Rough figures, taken from calculations and perturbed at random

Compound & System & Theory & Transition level below conduction band (+1/0) [eV] \\
\hline
m-HfO2 & Cu-Al pair (Cu_i–Al_Hf) & approximate HSE06 & 3.22 \\